amorphous Si69Cu31 oxynitride with 9% N / ML-r2SCAN+rVV10 (remark: a learned potential made the glass) / Young's modulus 73 GPa
In0.48Zn0.38Si0.14O1.38 glass / ML-r2SCAN+rVV10 (remark: a learned potential made the glass) / Young's modulus 97 GPa
Hf0.79Y0.17Si0.04O1.915 glass / ML-r2SCAN+rVV10 (remark: a learned potential made the glass) / Young's modulus 141 GPa
amorphous N43Si57 at 2.884 g/cm³ / ML-r2SCAN+rVV10 (remark: a learned potential made the glass) / Young's modulus 213 GPa
La0.48B0.46Zr0.06OxNy glass (N/(N+O) = 0.24) / ML-r2SCAN+rVV10 (remark: a learned potential made the glass) / Young's modulus 75 GPa
Co91H9 glass (2.096 g/cm3) / ML-r2SCAN+rVV10 (remark: a learned potential made the glass) / Young's modulus 161 GPa
amorphous As17Ge6Se77 / ML-r2SCAN+rVV10 (remark: a learned potential made the glass) / Young's modulus 13 GPa
amorphous Ge76Zr24 oxide / ML-r2SCAN+rVV10 (remark: a learned potential made the glass) / Young's modulus 62 GPa
Si0.41Al0.34B0.25OxNy glass (N/(N+O) = 0.12) / ML-r2SCAN+rVV10 (remark: a learned potential made the glass) / Young's modulus 86 GPa
Ca0.71Ti0.29O1.29 glass / ML-r2SCAN+rVV10 (remark: a learned potential made the glass) / Young's modulus 78 GPa
C58Y42 glass (2.861 g/cm3) / ML-r2SCAN+rVV10 (remark: a learned potential made the glass) / Young's modulus 165 GPa
amorphous Si56Mg34Al10 oxide / ML-r2SCAN+rVV10 (remark: a learned potential made the glass) / Young's modulus 89 GPa
amorphous Zr48Ti26Bi19Si7 oxide / ML-r2SCAN+rVV10 (remark: a learned potential made the glass) / Young's modulus 106 GPa
Ge12Sb17Se71 glass / ML-r2SCAN+rVV10 (remark: a learned potential made the glass) / Young's modulus 16 GPa
amorphous Sb51Mg41Ga8 oxide / ML-r2SCAN+rVV10 (remark: a learned potential made the glass) / Young's modulus 110 GPa
Si0.45B0.22Zn0.17Al0.16O1.64 glass / ML-r2SCAN+rVV10 (remark: a learned potential made the glass) / Young's modulus 60 GPa
amorphous As59Te31Se10 / ML-r2SCAN+rVV10 (remark: a learned potential made the glass) / Young's modulus 21 GPa
amorphous Si4As43S53 / ML-r2SCAN+rVV10 (remark: a learned potential made the glass) / Young's modulus 15 GPa
Ta0.8Y0.2O2.3 glass / ML-r2SCAN+rVV10 (remark: a learned potential made the glass) / Young's modulus 94 GPa
Ge42Sb13Si9Zr36 glass / ML-r2SCAN+rVV10 (remark: a learned potential made the glass) / Young's modulus 91 GPa
amorphous Sn39Ga31In23Zr7 oxide / ML-r2SCAN+rVV10 (remark: a learned potential made the glass) / Young's modulus 123 GPa
As3In9Se67Te21 glass / ML-r2SCAN+rVV10 (remark: a learned potential made the glass) / Young's modulus 18 GPa
Si0.63Zr0.25Li0.12O1.82 glass / ML-r2SCAN+rVV10 (remark: a learned potential made the glass) / Young's modulus 73 GPa
Se50Si44Te6 glass / ML-r2SCAN+rVV10 (remark: a learned potential made the glass) / Young's modulus 22 GPa